At the ML-r2SCAN meta-GGA level, Ti4MoGe3 in P4/mmm shows an A^U of 2.37.

At the ML-r2SCAN+rVV10 level, hexagonal Nd3AgSiSe7 in #173 shows an A^U of 0.097.

At the ML-r2SCAN+rVV10 level, Mn16H16O14U in P-1 shows an A^U of 0.70.

According to ML-r2SCAN meta-GGA, tetragonal MgPt3Al2 in #123 has an A^U of 0.89.

At the ML-r2SCAN meta-GGA level, trigonal CaHf2C3 in #164 shows an A^U of 0.34.

At the ML-r2SCAN meta-GGA level, orthorhombic GaNbO4 in #30 shows an A^U of 0.71.

At the ML-r2SCAN meta-GGA level, tetragonal PdCrNbO6 in #139 shows an A^U of 1.51.

At the ML-r2SCAN+rVV10 level, cubic KMnP in #225 shows an A^U of 0.63.

According to ML-r2SCAN meta-GGA, Cr7Re21Mo4N12 in P-62m has an A^U of 0.073.

At the ML-r2SCAN meta-GGA level, ZrCo2CP in Cmcm shows an A^U of 0.225.

At the ML-r2SCAN meta-GGA level, tetragonal Ta2Ni5Pd in #123 shows an A^U of 0.55.

At the ML-r2SCAN meta-GGA level, Ca3La2Mg9Zn2Au in P4mm shows an A^U of 1.80.

According to ML-r2SCAN+rVV10, AgAsBi2Se6 in R-3 has an A^U of 2.75.

According to ML-r2SCAN meta-GGA, cubic ZrRh2 in #227 has an A^U of 0.35.

At the ML-r2SCAN+rVV10 level, orthorhombic Ba2CdZrTe5 in #36 shows an A^U of 0.54.

At the ML-r2SCAN+rVV10 level, Al4As2Se3 in Pnma shows an A^U of 0.64.